# ML estimates for known or invented materials (not simulated directly)

| crystal | space group | system | theory | remark | result |
|---|---|---|---|---|---|
| Pb(001) on a LaScO3(100) substrate | - | - | ML-r2SCAN+rVV10 with HSE06 band edges | - | n-type Schottky barrier 2.38 eV |
| La3Sb on amorphous SiO2 | - | - | ML-r2SCAN | a learned potential made the glass; this method failed a lab check | Φ_m,eff 3.12 eV |
| orthorhombic perovskite CaIrO3 | - | calcium–iridium anti-site defect pair, charge: 0 | ML-r2SCAN | - | E_f (close antisite pair) 2.33 eV |
| HfAl14(110) slab | P42/mnm, tetragonal | - | ML-r2SCAN | - | surface energy per unit area 1.02 J m-2 |
| Pd(001) on KCl(001) (rock salt structure) | - | - | ML-r2SCAN+rVV10 with HSE06 band edges | - | n-type Schottky barrier 2.82 eV |
| CaHf3ZrSiO11 | P21 | Si on Ca's site | ML-HSE06 | further charges may be stable | (+/0) thermodynamic transition level above the valence band edge 4.41 eV |
| Ca2SiS4 | Fddd, orthorhombic | Co substitutional on Ca, Δμ at the growth limit of lowest defect ΔH_f | ML-r2SCAN+rVV10 with HSE06 band edges | further charges may be stable | formation energy for E_F in the middle of the band gap 0.90 eV |
| In0.125Al0.875As0.8125P0.1875–Al0.75In0.25As heterointerface, (001) orientation, at the in-plane lattice constant of GaAs0.625Sb0.375 | - | - | ML-HSE06 + SOC | this method failed a lab check | hole barrier from In0.125Al0.875As0.8125P0.1875 into In0.25Al0.75As -0.07 eV |
| Pd(001) on a Li2SiO3(100) substrate | - | - | ML-r2SCAN+rVV10 with HSE06 band edges | - | n-type Schottky barrier 3.72 eV |
| largely disordered Ti on amorphous ZrO2 | - | - | ML-r2SCAN | a learned potential made the glass | unrelaxed work of separation 5.09 J m-2 |
| Hf5Si3 on O-terminated diamond(111) | - | - | ML-r2SCAN with HSE06 band edges | this method failed a lab check | n-type Schottky barrier 3.13 eV |
| Mn2VO4(OH) | Pnma, orthorhombic | - | ML-r2SCAN+U | - | electron effective mass 9.3 m0 |
| AlN(0001)/MoIr3 interface | - | - | ML-r2SCAN with HSE06 band edges | this method failed a lab check | n-type Schottky barrier 3.40 eV |
| LiHf4Nb6Si4Po8(001) slab | P2/m, monoclinic | - | ML-r2SCAN | - | surface energy per unit area 0.08 J m-2 |
| Sr2Lu2O5 | P-3m1, trigonal | - | ML-r2SCAN | - | bulk elastic modulus 109 GPa |
| LaLu0.75Al0.25O3–KTaO3 heterointerface, (001) orientation, at the in-plane lattice constant of PrScO3 | - | - | an ML model of a dielectric-dependent hybrid + SOC | this method failed a lab check | hole barrier from LaAl0.25Lu0.75O3 into KTaO3 0.40 eV |